Estimates, from a fitted model

Columns: ML-estimated Debye temperature [K]; ML-estimated Young's modulus [GPa]; ML-estimated formation enthalpy per atom [eV/atom]; ML-estimated volume per atom [Å³]; ML-estimated highest Γ-point phonon frequency [cm⁻¹]
Rb₃VO₄ 220 30.7 -2.33 20.2 860
Pb₈Mn₄Sm 160 59 -0.07 23.8 170
Li₅TlS₄ 280 41.1 -1.13 18.78 440
ErIn₂₀Cr₂ 170 52 -0.08 24.2 180
GdZrNb 210 76 -0.07 24.2 180
Ho2MgNi2 (P4/mbm) 250 79 -0.36 20.2 240
Pt₃TeY (P4/nmm, no. 129) 200 117 -0.89 20.0 210
Si3Ni 540 172 -0.21 14.70 430
BaRu₄Ti₁₂ 330 125 -0.30 17.53 320
Sr₂Ni₃(AsO)₂ (I4/mmm, no. 139) 270 109 -1.34 16.28 450
TaTeCo2 (Fm-3m) 250 142 -0.19 14.94 210
Y₂Cr₃Si₅ 490 205 -0.56 15.69 440
CrP0.92Sb0.08 540 231 -0.55 13.26 420
Cr₂Ge 440 167 -0.12 13.00 290
Fe₀.₅₆Mn₀.₄₄S 290 73 -0.75 18.26 360
VSiTe3 220 46.6 -0.39 26.9 510
SrMg(SiO₃)₂ (C2/c, no. 15) 590 160 -3.33 11.61 1100
NaPd₂ 270 103 -0.19 17.42 250
PO₂ 350 43.7 -2.17 13.53 1300
Ba3Ta2Zn0.46Cd0.54O9 350 174 -3.12 14.13 830
NbMoTi 340 152 -0.12 16.87 290
MgB₂O₄ (P2₁/c, no. 14) 910 242 -2.91 8.51 1300
Cu₀.₉₄Ni₀.₀₆ 350 142 0.00 11.68 270
LaFeGe 250 86 -0.57 21.1 240